Estimated by a model fitted to DFT

formula  symmetry  case  functional  remark  result
In2O3  -  Pt atom at an interstitial site carrying total charge 0, bixbyite  ML-r2SCAN  -  migration barrier 1.31 eV
crystalline InGaZnO4, with Ga and Zn ordered in rows  -  Ba in place of one Zn atom paired with a Fe interstitial  ML-HSE06  shallow levels aren't counted  transition level above valence band (+4/+3) 0.03 eV
zinc-blende GaAs  F-43m  complex of substitutional phosphorus on the arsenic sublattice and a manganese atom at an interstitial site  surrogate HSE06  shallow levels aren't counted  thermodynamic +1/0 level above the valence band 0.89 eV
BN  F-43m  Zn on B's site next to a vacancy of N  ML-estimated HSE06  shallow levels aren't counted  -1/-2 ionization level above the VBM 5.23 eV
HfO2  Pca21  N_O substitution paired with interstitial Ni  ML-predicted HSE06  -  binding energy (positive if they attract) (N_O(+1) + Ni_i(+2) → N_O–Ni_i(+3)) 0.79 eV
In0.5Ga0.5As, with In and Ga in alternate (001) planes (the real alloy is mostly random)  -  fluorine replacing an arsenic atom beside chlorine at an arsenic site  surrogate HSE06  -  binding energy (positive if they attract) (between neutral defects) 0.75 eV
wurtzite AlN  P63mc  Ti on Al's site next to interstitial Be  surrogate HSE06  -  binding energy (positive if they attract) (Ti_Al(-1) + Be_i(0) → Ti_Al–Be_i(-1)) 0.91 eV
Hf0.5Zr0.5O2 in hafnia's polar orthorhombic form, with Hf and Zr in alternate (001) planes  -  nearest-neighbour configuration of the F-on-O substitution and one Sc atom in place of a host Zr atom  estimated HSE06  -  binding energy in the neutral charge state 4.97 eV